# Machine-learning estimates for known or invented materials (not calculations)

ML-r2SCAN+rVV10 predicts that ScRbP₂S₆ [Fdd2, No. 43] has an enthalpy of formation of -1.1 eV per atom.
ML-r²SCAN predicts that AlZn₂Ru₁₆Mg [C2/m, No. 12] has an enthalpy of formation of 0.0 eV per atom.